{"formula": "PuRbP₂S₇", "sg": "I-4m2", "xc": "ML-r2SCAN+rVV10", "isotope-pure κph at T = 300 K, averaged over directions (BTE, r2SCAN) [W/mK]": 0.6}